Estimates for ideal, clean interfaces

Al(001) on Ta2O5(110) (B-type pentoxide structure); ML-predicted r²SCAN+rVV10 (remark: this method failed a lab check: a work of adhesion's change between two substrates); ideal work of separation (W_sep) 1.09 J/m^2
HoTl(100) on top of Ti5Si3(0001); ML-predicted r²SCAN+rVV10; separation work 3.09 J/m^2
Au(111) on NbB(111) (CrB structure); ML-predicted r²SCAN+rVV10 (remark: this method has passed no lab check, and failed one on pairs that react); ideal work of separation (W_sep) 2.87 J/m^2
I4/mcm Ir3Si(001) on P63/mmc Ru(10-10); ML-predicted r²SCAN+rVV10; separation work 5.5 J/m^2
In(101) deposited on ZrO2(110) (polar orthorhombic hafnia type); ML-predicted r²SCAN+rVV10 (remark: this method failed a lab check: a work of adhesion's change between two substrates); ideal work of separation (W_sep) 0.82 J/m^2
Na(100) on top of Ba2NF(0001); ML-predicted r²SCAN+rVV10 (remark: this method failed a lab check: work of separation); separation work 0.42 J/m^2
P-3m1 Co2AlSi2(01-11) on P-6m2 LiPd(10-10); ML-predicted r²SCAN+rVV10; separation work 3.21 J/m^2
LaSn3(111) on top of CuScO2(10-10); ML-predicted r²SCAN+rVV10 (remark: this method failed a lab check: work of separation); separation work 0.95 J/m^2